formula	theory	remark	hole barrier from the first layer into the second [eV]
CdSSe (62.5% Se)–ZnTe heterointerface on a (110) Hg0.0625Cd0.9375Se substrate	ML-HSE06 + spin-orbit coupling	this method failed a lab check	-0.92